Approximate values from a learned model for known or invented materials.

TiP/β-Ga$_{2}$O$_{3}$($\bar{2}$01) interface; ML-r2SCAN meta-GGA; areal energy density of the interface -1.20 J/m^2
FeMo$_{2}$ (I4/mmm, tetragonal); ML-DFT (PBEsol); intrinsic resistivity at 300 K 15.8 μΩ·cm
Li$_{4}$RhN$_{2}$ (Cmcm, orthorhombic); ML-r2SCAN meta-GGA; ħω_p 2.81 eV
NiCu$_{7}$ (Fm$\bar{3}$m, cubic), (Cu_Ni + Ni_Cu) defect complex, charge: 0; ML-r2SCAN meta-GGA; formation energy of a pair of neighbouring anti-site defects -0.08 eV
tetragonal Hf$_{3}$Ge(100) on rhombohedral Sb$_{2}$Te$_{3}$(0001); ML-r2SCAN+rVV10 (remark: this method failed a lab check); interfacial work of separation 2.40 J/m^2
Li5Ni4PtO10 (R-3); ML-r2SCAN+U; electron effective mass 4.3 m_e
Ca$_{9}$Zn$_{9}$InGa$_{5}$(100) (Immm, orthorhombic); ML-r2SCAN meta-GGA; E$_{surf}$ 0.88 J/m^2
β-Al$_{0.75}$In$_{0.5}$Ga$_{0.75}$O$_{3}$/β-(Al$_{0.25}$Ga$_{0.75}$)$_{2}$O$_{3}$ interface, coherently strained to (010)-oriented β-Al$_{0.5}$Ga$_{1.5}$O$_{3}$; an ML model of a dielectric-dependent hybrid + spin-orbit coupling (remark: this method failed a lab check); valence band step from the second layer to the first layer 0.02 eV
Zr2GeTe (R3m); ML-r2SCAN+rVV10; K$_{0}$ 106 GPa
V$_{3}$Pd/Si(111) interface, with segregated Ge; ML-r2SCAN meta-GGA; areal energy density of the interface -0.05 J/m^2
Cs$_{2}$NaAs$_{3}$O$_{9}$ (P6$_{3}$/m, hexagonal), Na-on-Cs antisite defect, Δμ at the growth limit of lowest defect ΔH$_{f}$; ML-r2SCAN with HSE06 band edges (remark: further charges may be stable); defect formation energy E^f for a mid-gap Fermi level 0.72 eV
a-Ga$_{7}$Ge$_{16}$S$_{50}$Sb$_{4}$Te$_{23}$; ML-r2SCAN+D3 (remark: a learned potential made the glass); energy of formation (E$_{form}$) -0.22 eV atom⁻¹
amorphous B$_{11}$Ni$_{8}$Ti$_{81}$ alloy; ML-r2SCAN meta-GGA (remark: a learned potential made the glass); mass per unit volume 4.85 g/cm³
Ta$_{6}$Fe$_{7}$(10$\bar{1}$4) (R$\bar{3}$m, rhombohedral); ML-r2SCAN meta-GGA; work function 4.08 eV
NiTiMoO6 (P21/c); ML-PBEsol+U; ε$_{inf}$ 6.90
W (Im-3m), dilute Ti solute; ML-r2SCAN meta-GGA; enthalpy of solution from the pure element -0.75 eV
Fm-3m Pt(110) on I4/mmm Ba2ZnN2(110); ML-r2SCAN+rVV10 with HSE06 band edges (remark: this method failed a lab check); n-type barrier height 0.18 eV
CaCu$_{2}$As$_{2}$(116) (I4/mmm, tetragonal); ML-r2SCAN meta-GGA; E$_{surf}$ 0.52 J/m^2
Ca$_{0.5}$Pb$_{0.5}$Zr$_{0.5}$Sn$_{0.5}$O$_{3}$/BiLuO$_{3}$ interface, coherently strained to (001)-oriented PrScO$_{3}$; an ML model of a dielectric-dependent hybrid + spin-orbit coupling (remark: this method failed a lab check); conduction band step from the first layer to the second layer -0.61 eV
SrCaCe$_{2}$N$_{4}$ (P$\bar{3}$, trigonal); ML-r2SCAN meta-GGA; high-frequency dielectric constant ε$_{∞}$ (r2SCAN) 8.2
YBiPdSe$_{3}$(113) (Cmcm, orthorhombic); ML-r2SCAN+rVV10; work function 4.64 eV
a-B$_{0.54}$Si$_{0.26}$Ge$_{0.2}$O$_{1.73}$; ML-r2SCAN+rVV10 (remark: a learned potential made the glass); mass per unit volume 2.36 g/cm³
ScGaSiO$_{5}$(100) (C2/m, monoclinic), from the bulk band edges; ML-r2SCAN meta-GGA; IP 7.52 eV
cubic CoAl$_{2}$O$_{4}$(110) on orthorhombic Au$_{2}$O$_{3}$(110); ML-r2SCAN+rVV10 (remark: this method failed a lab check); interfacial work of separation 2.79 J/m^2
Fe2PtGe (P4/mmm); ML-DFT (PBEsol); intrinsic resistivity at 300 K 18.5 μΩ·cm
NiTi/a-HfO$_{2}$ interface; ML-r2SCAN meta-GGA (remark: a learned potential made the glass; this method failed a lab check); WF_eff 3.66 eV
P21/m HfSe3(101) on I41/a BaMoO4(112); ML-r2SCAN+rVV10 (remark: this method failed a lab check); interfacial work of separation 0.47 J/m^2
Li$_{3}$SbO$_{4}$ (P2/c, monoclinic), substitutional S impurity at the Sb site; ML-r2SCAN with HSE06 band edges (remark: further charges may be stable); (0/−) acceptor level above the valence band 3.50 eV
β-Al0.75In0.25GaO3/β-In0.5Ga1.5O3 on β-Ga2O3(001); an ML model of a dielectric-dependent hybrid + spin-orbit coupling (remark: this method failed a lab check); conduction band step from the first layer to the second layer -0.77 eV
P63mc MoN(11-20) on P63/mmc Zr2N2S(0001); ML-r2SCAN+rVV10 with HSE06 band edges (remark: this method failed a lab check); n-type barrier height -0.05 eV
BaSr$_{2}$Mo$_{6}$O$_{12}$ (P6$_{3}$/mcm, hexagonal); ML-r2SCAN meta-GGA; K$_{0}$ 141 GPa
Sr2Rh3Bi2 (I213), (110) surface; an ML model of the study of adsorption in HSE06 (starting from r2SCAN's structures); E$_{ads}$ of CO (HSE06) -2.27 eV